ML-r²SCAN+rVV10 predicts that orthorhombic RbO(011) on cubic TiIr3(111) (remark: this method failed a lab check) has a work of interfacial separation of 0.69 J m⁻². ML-r²SCAN with HSE06 band edges predicts that the Hf4CuSi4/GaN(0001) interface (remark: this method failed a lab check) has a Φ_Bn of 0.33 eV. ML-HSE06 predicts that Si-Y-Ti-O-N glass (cation ratio Si:Y:Ti = 51:39:10, N/(N+O) = 0.35) (remark: a learned potential made the glass) has a predicted band gap E_g including band-tail states of 3.49 eV. ML-r2SCAN gives TaTiNbZrOx glass (Ta:Ti:Nb:Zr = 58:17:17:8) (remark: a learned potential made the glass) a zero-frequency dielectric constant of 21.3. ML-r2SCAN gives the (001) surface of La15Ag16 (space group Pmm2) a specific surface energy of 0.74 J m⁻². ML-r2SCAN gives BaAl2Cu4 intermetallic (space group I4/mmm, no. 139) a formation energy of -0.08 eV/atom. ML-r²SCAN+rVV10 gives cobalt bismuth antimonide (CoBiSb2) (space group Immm, no. 71) a K_0 of 83 GPa. ML-r2SCAN gives sodium magnesium arsenide (NaMgAs) (space group F-43m, no. 216) (temperature: 300) a mean κ_lat at 300 K with no phonon–isotope scattering (r2SCAN phonon BTE) of 6.3 W/(m·K). ML-r2SCAN gives Cu–Ta–Si glass (52 at.% Cu, 40 at.% Ta and 8 at.% Si) (remark: a learned potential made the glass) a ρ of 12.43 g/cm³. ML-HSE06 predicts that Mn3 O8 Si1 (space group Cmmm, no. 65) has a formation energy of -1.93 eV/atom. ML-r2SCAN gives the (013) surface of In4Bi (space group Imma) an electron work function of 3.98 eV. ML-QSGW gives beryllium selenide (BeSe) (space group F-43m, no. 216) a predicted band gap of 4.68 eV. ML-r2SCAN gives copper silver molybdenum oxide (CuAgMoO4) (space group Pnma, no. 62) a hole mass of 4.0 m0. ML-r²SCAN on a learned potential's paths gives oxygen vacancy migration in N2 O18 W15 Zr3 (space group P3, no. 143) (path: the easiest) a migration energy of 1.86 eV. ML-r2SCAN gives Eu2 Ir1 O14 Pt2 S2(1-10) (space group P-1, no. 2) an electron work function of 6.01 eV. ML-r²SCAN and r²SCAN+rVV10 gives Fr4PbCl6 (space group R-3c) a static ε_r of 7.5. ML-r2SCAN gives Fe2NiPt5 intermetallic (space group Pbam, no. 55) a plasma frequency of 4.70 eV. ML-r²SCAN+rVV10 predicts that Fm-3m RbH(110) on Fm-3m ScSe(100), fit 2 (remark: this method failed a lab check) has a work of interfacial separation of 0.71 J m⁻². ML-r2SCAN gives ordered Cd0.5Zn0.5Te(010) (space group Pna21, no. 33) a valence band maximum below the vacuum level of 5.50 eV. ML-r2SCAN predicts that a dilute Pt solute in Ca (space group Im-3m) has an enthalpy of solution from the pure element of -1.45 eV. ML-r2SCAN predicts that a (130) slab of silver zinc fluoride (Ag4Zn2F9) (space group C2/c, no. 15) has an electron work function of 6.53 eV. ML-r2SCAN predicts that ordered Cu2TeBr0.5Cl0.5(102) (space group I-42m, no. 121) has an electron work function of 5.33 eV. ML-r²SCAN and r²SCAN+rVV10 gives silver mercury aluminum selenide (AgHg2AlSe4) (space group I-42m, no. 121) a static ε_r of 16.7. ML-r2SCAN predicts that C in Al at 650 K has an intergranular segregation free energy of -0.47 eV. ML-r2SCAN gives Ca1 O6 Ru1 Sc1 Sr1(11-1) (space group P21, no. 4) a specific surface energy of 1.39 J m⁻². ML-r²SCAN+U gives potassium barium lead fluoride (KBaPbF5) (space group P3m1, no. 156) a K_0 of 40.7 GPa. ML-r²SCAN+rVV10 predicts that Cr(110) on Y2Si2O7(111) (thortveitite structure) (remark: this method failed a lab check) has a work of separation (WoS) of 1.55 J m⁻². ML-PBEsol predicts that dysprosium manganese silicide (DyMn4Si2) (space group P42/mnm, no. 136) has a formation energy of -0.43 eV/atom. ML-r2SCAN predicts that a dilute Mn impurity in Ti (space group P63/mmc, no. 194) has an enthalpy of solution from the pure element of 0.12 eV. ML-r2SCAN predicts that a dilute As solute in Pt (space group Fm-3m) has an enthalpy of solution from the pure element of 0.24 eV. ML-PBEsol predicts that Al6 Co5 Mg1 Sc1 Si5 (space group Immm, no. 71) has a rigidity modulus of 93 GPa. ML-r²SCAN+rVV10 predicts that the neutral Va_Se defect in barium selenide (Ba6Se5) (space group C2/m, no. 12) (selenium-rich environment) has a defect formation energy of 5.10 eV.